Predictions of a model fitted to DFT for possibly hypothetical materials (not simulated directly)

According to ML-r2SCAN, GaPd2Si in P21 has a bulk modulus B0 of 153 GPa.
According to ML-r2SCAN+rVV10, KLiIn2Te4 in P-1 has a bulk modulus B0 of 20.3 GPa.
At the ML-r2SCAN level, Tl2PdS2O4Cl2 in Cmce shows a bulk modulus B0 of 20.5 GPa.
According to ML-r2SCAN, Hf2B2In in P-6m2 has a bulk modulus B0 of 152 GPa.
According to ML-r2SCAN, Ru2V2Ge in R-3m has a bulk modulus B0 of 245 GPa.
According to ML-r2SCAN, MoNb2Ti3 in C2/m has a bulk modulus B0 of 149 GPa.
At the ML-r2SCAN level, CdAsP in C2 shows a bulk modulus B0 of 48.0 GPa.
At the ML-r2SCAN level, RhGeTe in Pca21 shows a bulk modulus B0 of 117 GPa.